ML estimates for materials that may not exist (not calculations)

According to ML-r²SCAN+rVV10, Fr4HgAs2 (space group R-3m) (300 K) has a thermal diffusivity due to phonons of 0.66 mm²/s.
According to ML-r2SCAN, Sc6MgAs2 (space group P-62m) has a −ε_1/ε_2 at 633 nm of 0.09.
According to ML-r2SCAN, Al5Ge3Pt12Au (space group P2/m) has a dip reflectance of 50.1 %.
At the ML-r2SCAN level, Ni2InSn2 (space group Pmmn) shows an imaginary dielectric function ε_2 (interband only) at 2 eV of 22.5.
At the ML-r2SCAN level, NiAl2B (space group P4/mbm) shows an imaginary dielectric function ε_2 (interband only) at 2 eV of 16.1.
At the ML-r²SCAN+rVV10 level, C4H4N6S4Mg (space group P212121) shows a predicted direct gap E_g^dir of 3.46 eV.
At the ML-GW (G₀W₀@r²SCAN) level, SbAsSeS2 (space group P21/c) shows a predicted lowest direct bandgap including spin-orbit interaction of 2.40 eV.
At the ML-r2SCAN level, Mg20Ti3NiIr12Au4 (space group R3m) shows a reflectance (λ = 550 nm) of 57.7 %.
At the ML-r2SCAN level, amorphous Fe87B6Co3W4 (remark: a learned potential made the glass) shows a bond length averaged over all bonds of 2.568 angstrom.
According to ML-HSE06, Cs8Sr8Te2O19 (space group I4) has a predicted lowest direct bandgap including spin-orbit interaction of 3.41 eV.
According to ML-r2SCAN, MoCr2Pt8 (space group C2/m) has a bulk modulus of 237 GPa.
According to ML-HSE06, Ni4Ag8B8Te5S15 (space group Pm-3) has a net magnetization of 0.000 μB per atom.